Estimated by a model fitted to DFT

According to ML-predicted r²SCAN+rVV10, SrTiN2 (001) (P4/nmm) covered by CuAl (001) (C2/m) (remark: this method failed a lab check: work of separation) has a work of separation per unit area of 1.26 J/m^2. At the ML-predicted r²SCAN+rVV10 level, BaCu2S2 (100) (Pnma) covered by Na (100) (Im-3m) (remark: this method failed a lab check: work of separation) shows a work of separation per unit area of 1.08 J/m^2. At the ML-predicted r²SCAN+rVV10 level, Pnma CaTiO3(100) on Pm-3m LaAlO3(110) shows a work of separation per unit area of 3.33 J/m^2. According to ML-predicted r²SCAN+rVV10, Y2SiO5 (10-1) (C2/c) covered by BaH2 (001) (Pnma) has a work of separation per unit area of 1.01 J/m^2. According to ML-predicted r²SCAN+rVV10, P63/mmc NiSb(10-10) on P4/mbm V3B2(110) has a work of separation per unit area of 2.99 J/m^2. At the ML-predicted r²SCAN+rVV10 level, P21/c MoO2(010) on P63/mmc GaS(0001) (remark: this method failed a lab check: work of separation) shows a work of separation per unit area of 0.22 J/m^2. According to ML-predicted r²SCAN+rVV10, SrHg (111) (Pm-3m) covered by TiSi (001) (Pnma) has a work of separation per unit area of 1.61 J/m^2. According to ML-predicted r²SCAN+rVV10, CuMnAs (001) (P4/nmm) covered by In (110) (I4/mmm) has a work of separation per unit area of 2.11 J/m^2. At the ML-predicted r²SCAN+rVV10 level, Ti2N (111) (P42/mnm) covered by Mo2C (010) (Pbcn) shows a work of separation per unit area of 4.59 J/m^2. At the ML-predicted r²SCAN+rVV10 level, TaN (10-10) (P-62m) covered by Mo3Te4 (01-12) (R-3) shows a work of separation per unit area of 1.71 J/m^2. At the ML-predicted r²SCAN+rVV10 level, Cmcm Hf3AlN(001) on Fm-3m LaTe(100) shows a work of separation per unit area of 1.43 J/m^2. According to ML-predicted r²SCAN+rVV10, YB2 (10-11) (P6/mmm) covered by TiSi2 (021) (Cmcm) has a work of separation per unit area of 2.42 J/m^2. At the ML-predicted r²SCAN+rVV10 level, SrHBr (001) (P4/nmm) covered by BiOBr (001) (P4/nmm) shows a work of separation per unit area of 0.22 J/m^2. At the ML-predicted r²SCAN+rVV10 level, BaTiO3 (100) (Amm2) covered by SrHfO3 (101) (Pnma) shows a work of separation per unit area of 3.09 J/m^2. According to ML-predicted r²SCAN+rVV10, LaZn (110) (Pm-3m) covered by Pt (111) (Fm-3m) has a work of separation per unit area of 4.2 J/m^2. At the ML-predicted r²SCAN+rVV10 level, Pd (110) (Fm-3m) covered by ZrH2 (101) (I4/mmm) shows a work of separation per unit area of 3.59 J/m^2.